Estimated by a model fitted to DFT

ML-predicted HSE06 hybrid DFT gives the lutetium–yttrium complex (LuAl–YAl) in aluminum nitride (AlN) (remark: shallow levels aren't counted) a trap level Et − Ev (0/+1) of 0.21 eV.
ML-predicted HSE06 hybrid DFT predicts that the nitrogen–nitrogen complex (N_Ga–N_i) in gallium nitride (GaN) (remark: shallow levels aren't counted) has a trap level Et − Ev (−1/0) of 2.43 eV.
ML-predicted HSE06 hybrid DFT gives the manganese–vacancy complex (MnHf–VO) in ferroelectric orthorhombic hafnia (remark: shallow levels aren't counted) a trap level Et − Ev (−3/−2) of 4.9 eV.
ML-HSE06 hybrid DFT predicts that the magnesium–sodium complex (MgZn–NaIn) in IGZO (InGaZnO4) in P2/m, No. 10 (an ordered alloy) (remark: shallow levels aren't counted) has a trap level Et − Ev (0/+1) of 0.12 eV.
ML-estimated HSE06 hybrid DFT predicts that the indium–strontium complex (InZr–SrHf) in HZO (HfZrO4) in Pc, No. 7 (an ordered alloy) (remark: shallow levels aren't counted) has a trap level Et − Ev (−1/0) of 0.86 eV.
ML-predicted HSE06 hybrid DFT predicts that the beryllium–chlorine complex (Be_Si–Cl_i) in 4H-silicon carbide (remark: shallow levels aren't counted) has a trap level Et − Ev (−1/0) of 0.81 eV.
surrogate HSE06 hybrid DFT gives interstitial C next to interstitial Li in diamond cubic Si in Fd-3m (remark: shallow levels aren't counted) a trap level Et − Ev (0/+1) of 0.52 eV.
ML-predicted HSE06 hybrid DFT predicts that the gallium–magnesium complex (GaGe–MgGe) in rutile germania (remark: shallow levels aren't counted) has a trap level Et − Ev (−1/0) of 0.68 eV.
estimated HSE06 hybrid DFT predicts that the nitrogen–oxygen complex (N_O–O_i) in m-zirconium dioxide (remark: shallow levels aren't counted) has a trap level Et − Ev (+3/+5) of 0.82 eV.
ML-estimated HSE06 hybrid DFT gives the magnesium–strontium complex (MgSi–SrSi) in sinoite (disilicon dinitride oxide) (remark: shallow levels aren't counted) a trap level Et − Ev (−3/−2) of 3.34 eV.
ML-HSE06 hybrid DFT predicts that the aluminum–lithium complex (AlIn–LiIn) in cubic indium(III) oxide (remark: shallow levels aren't counted) has a trap level Et − Ev (+1/+2) of 0.39 eV.
surrogate HSE06 hybrid DFT gives the sulfur–lithium complex (S_F–Li_i) in calcium fluoride (CaF2) in Fm-3m, No. 225 (remark: shallow levels aren't counted) a trap level Et − Ev (+1/+2) of 3.26 eV.
ML-estimated HSE06 hybrid DFT gives the lithium–selenium complex (LiBe–SeO) in wurtzite beryllium oxide (remark: shallow levels aren't counted) a trap level Et − Ev (+2/+3) of 0.36 eV.
estimated HSE06 hybrid DFT predicts that the tin–vacancy complex (SnSc–VSc) in cubic scandia in Ia-3, No. 206 (remark: shallow levels aren't counted) has a trap level Et − Ev (+1/+2) of 0.65 eV.
estimated HSE06 hybrid DFT predicts that B on Al's site next to a vacancy of As in zinc-blende AlAs in F-43m (remark: shallow levels aren't counted) has a trap level Et − Ev (−1/0) of 1.51 eV.
surrogate HSE06 hybrid DFT predicts that the hydrogen–manganese complex (H_i–Mn_i) in carbon (C) in Fd-3m, No. 227 (remark: shallow levels aren't counted) has a trap level Et − Ev (0/+1) of 3.32 eV.